Learned estimates of DFT results (not simulated directly):

Ca4 Ni1 O5 [C2/m, no. 12] / ML-r2SCAN+U / shear modulus: 81 GPa
amorphous Al₀.₈₇Sr₀.₁₃OxNy (N/(N+O) = 0.22) / an ML model of a learned potential / mass density: 3.2 g cm⁻³
Mo(110) on TaSi2(10−11) (C40 structure) / ML-r2SCAN+rVV10 (remark: this method failed a lab check) / work of separation W_sep: 4.3 J/m^2
amorphous Al56Ge25Ta14Sr5 oxide / an ML model of a learned potential / mass density: 4.0 g cm⁻³
As2 Ca1 K2 O7(001) surface [P1̄, no. 2], from the bulk band edges / ML-HSE06 / E_vac − E_VBM: 7.4 eV
Rh(111)–WSSe monolayer (Se side down) interface / ML-r2SCAN+rVV10 with HSE06 band edges (remark: this method failed a lab check) / ΦBn: 1.1 eV
C₁₀H₁₄MnO₁₂ [C2/c, no. 15] / ML-GW (G0W0 from r2SCAN) / estimated bandgap energy: 4.3 eV
O8 Ti3 Zn2 [P2/m, no. 10] / ML-r²SCAN / isotope-pure κph at T = 300 K, averaged over directions (BTE, r2SCAN): 4 W/(m·K)
amorphous Si76Y17Ca7 oxynitride with 47% N / ML-r2SCAN with HSE06's shift (remark: a learned potential made the glass; this method failed a lab check) / estimated optical band gap Eg from the Tauc plot: 4.8 eV
Ba1 O3 S1 [P2₁/m, no. 11], La-for-Ba substitution / ML-DD-RSH-CAM (remark: further charges may be stable) / acceptor level (0/−) above Ev: 5.8 eV
amorphous Ta₂O₅-HfO₂-SiO₂ (35.1 mol% Ta₂O₅ and 28.4 mol% SiO₂, balance HfO₂) / ML-r2SCAN+rVV10 (remark: a learned potential made the glass) / energy of formation from the elements: -3.2 eV atom⁻¹
crystalline Ta₃NbN₄/a-HfO₂ interface / ML-r²SCAN (remark: a learned potential made the glass; this method failed a lab check) / effective work function: 4.6 eV